Surrogate-model predictions

Formula; Functional; Remark; Work per unit area to separate the interface into two free surfaces [J/m²]
C2/m NbAs2(20-1) on I-42m Ag2ZnSnS4(110); estimated r2SCAN+rVV10; this method failed a lab check: work of separation; 0.7
Pnma Ir2Si(010) on Pm-3m LaCd(110); estimated r2SCAN+rVV10; -; 3.6
film of C2/m Nb6C5(110) on R-3m SrSn2As2(0001); estimated r2SCAN+rVV10; -; 1.8
film of Pnma TiB(001) on Fm-3m VN(100); estimated r2SCAN+rVV10; -; 4.4
film of I4/mcm CoSn2(100) on I-42d CuBSe2(101); estimated r2SCAN+rVV10; this method failed a lab check: work of separation; 1.2
P6/mmm FeSn(0001) on Fm-3m Al(111); estimated r2SCAN+rVV10; -; 2.8
film of P63/mcm Ti5Si3(10-10) on Fm-3m HgPo(110); estimated r2SCAN+rVV10; -; 2.5
film of I-42m Cu2CdSiTe4(001) on I4/mcm TlSe(211); estimated r2SCAN+rVV10; -; 0.5